ML estimates (not first-principles results)

Formula & Space group & Method & Remark & Result \\
\hline
amorphous Zr$_{0.52}$Hf$_{0.39}$La$_{0.09}$O$_{1.96}$ & - & ML-r2SCAN+rVV10 & a learned potential made the glass & formation energy relative to the pure elements -3.7 eV per atom \\
junction between BaGe$_{0.25}$Ti$_{0.75}$O$_3$ and AgTaO$_3$, pseudomorphic on NaSbO$_3$(001) & - & an ML model of a dielectric-dependent hybrid + spin-orbit coupling & this method failed a lab check & valence band lineup (BaTi$_{0.75}$Ge$_{0.25}$O$_3$ measured from AgTaO$_3$) -0.5 eV \\
Ta$_3$Mo$_2$Se$_{11}$ & P2$_1$/m & ML-r2SCAN+rVV10 & - & plasma frequency 1.5 eV \\
amorphous As60Mg40 oxide & - & ML-r2SCAN & a learned potential made the glass & predicted bandgap with tail states 3.4 eV \\
Fr2ScSbSe4 & P-1 & ML-DD-RSH-CAM with spin-orbit coupling & - & predicted E$_{gap}$ 2.6 eV \\
a-Mg$_2$Sc$_2$O$_5$ gate dielectric on 4H-SiC & - & ML-r2SCAN with hybrid band edges & a learned potential made the glass; this method failed a lab check & conduction band offset (Mg$_2$Sc$_2$O$_5$ minus 4H-SiC) 0.5 eV \\
solid solution of titanium in copper at a temperature of 450 K & - & ML-r2SCAN & - & intergranular segregation free energy -0.5 eV \\
Ti4AuSi4 & C2/m & ML-r2SCAN & - & plasma frequency 2.8 eV \\
SrGeO3/LaAl0.25Ga0.75O3 on SrTiO3(001) & - & an ML model of a dielectric-dependent hybrid + spin-orbit coupling & this method failed a lab check & valence band lineup (SrGeO$_3$ measured from LaAl$_{0.25}$Ga$_{0.75}$O$_3$) 0.0 eV \\
interface between AgMg(110) and Al$_2$O$_3$(100) (β-gallia structure) & - & ML-r2SCAN+rVV10 with HSE06 band edges & - & Schottky barrier Φ$_n$ 1.9 eV \\
hexagonal Zr(0001)/α-B$_6$O(0001) contact & - & ML-r2SCAN+rVV10 with HSE06 band edges & this method failed a lab check & Schottky barrier Φ$_n$ 0.1 eV \\
Si(001) with a NbNi$_3$ overlayer, with interfacial Te & - & ML-r2SCAN & - & γ$_{int}$ 0.4 J/m2 \\